Estimates, from a fitted model

For each compound: ML-estimated band gap energy [eV]; ML-estimated heat conductivity [W/(cm K)]
CaO0.96F0.04: 7.19 0.18
NaSbP2Sn6: 0.45 0.065
PbS0.15Te0.85: 0.30 0.014
K2SnGeS4: 2.53 0.010
Mg0.22Mn0.78S: 2.73 0.031
CeCu0.95Er0.05SO (P4/nmm, no. 129): 1.87 0.020
KGeTaS5 (P-1): 1.77 0.011
Cs0.02Gd1.98S3: 2.59 0.016
Ba8Tb12Al10O41 (barium terbium aluminum oxide): 5.42 0.024
Gd3AuS5Br2 (Cc, no. 9): 2.10 0.009
Li2PtTeS6 (Pnn2, no. 34): 1.46 0.022
Cd3(SeI)2: 2.40 0.0073
Y0.3Tm0.7VO4 (yttrium thulium vanadium oxide) (I4_1/amd, no. 141): 3.63 0.068
NaBi3Cl2O4: 3.14 0.011
K2HfCl6 (potassium hafnium chloride): 5.06 0.011
KTi2O4: 1.19 0.027
BaTi2NiO6: 2.43 0.020
Mn3Co2Bi4PbSe13: 0.59 0.0071
Te3TbAg3: 0.60 0.0042
Na5NCl2: 2.18 0.022
WS1.7Te0.3: 1.72 0.32
CaGd2V2O2F14: 4.09 0.018
CaCuAs0.2P0.8: 1.59 0.039
In0.81Ga0.19P (indium gallium phosphide): 1.61 0.14